Surrogate-model predictions

Formula; Symmetry; System; Functional; Remark; Result
ferroelectric orthorhombic HfO2; -; N_i–F_O center; estimated HSE06 hybrid DFT; shallow levels aren't counted; (+4/+3) level's depth below the conduction band minimum 5.01 eV
alpha-Al2O3; -; Cd_Al–Ba_Al center; ML-predicted HSE06 hybrid DFT; shallow levels aren't counted; (+1/0) level's depth below the conduction band minimum 7.2 eV
alpha-quartz SiO2; P3221; N on O's site next to interstitial N; estimated HSE06 hybrid DFT; shallow levels aren't counted; (+2/+1) level's depth below the conduction band minimum 7.08 eV